# Output of a DFT surrogate for possibly hypothetical materials (not calculations)

We ran ML-HSE06 hybrid DFT on CrNb2Te4S2 (P3m1) and found that its predicted electronic band gap is 0.00 eV. When a N atom occupying a S lattice site in BaGeSiS4 (P2_1/m) is calculated with ML-r2SCAN+rVV10 with HSE06 band edges (remark: further charges may be stable), the acceptor level (0/-) above Ev is 1.09 eV. We ran ML-r2SCAN meta-GGA on NbFMo2 (P-31m) and found that its bare plasma frequency ωpl is 5.07 eV. When amorphous S28As13Ge33Te26 is calculated with ML-r2SCAN+D3 (remark: a learned potential made the glass), the form. energy is -0.04 eV per atom. We ran ML-r2SCAN+rVV10 on Cs2AgAsCl6 (P-1) and found that its average electron effective mass is 0.46 m0. We ran ML-r2SCAN with HSE06 band edges on Ni on B's site in CaB4O7 (Pmn21) (in the growth that favours it most) (remark: further charges may be stable) and found that its formation energy ΔEf with the Fermi level at the center of the bandgap is 0.41 eV. We ran ML-r2SCAN with HSE06 band edges on a F atom occupying an O lattice site in LuWO4Cl (P-1) (remark: further charges may be stable) and found that its donor level (+/0) above Ev is 3.15 eV. We ran ML-r2SCAN+rVV10 with HSE06 band edges on 1L-WS2/Cd(0001) (remark: this method failed a lab check) and found that its n-type barrier height is 0.32 eV. We ran ML-r2SCAN meta-GGA on the (1 2 0) face of Cs3Pb5ThF17 (Pm) and found that its specific surface energy is 0.28 J/m^2. When a crystalline NiN gate on a-ZrO2, with 2 O/nm² at the interface is calculated with ML-r2SCAN meta-GGA (remark: a learned potential made the glass; this method failed a lab check), the effective workfunction Φ_eff is 4.60 eV. When RaWF7 (P2_1/c) is calculated with ML-r2SCAN+U, the G is 13.6 GPa. When glassy Se0.74Sb0.16As0.1 is calculated with an ML model of a learned potential, the mass density ρm is 4.68 g/cc.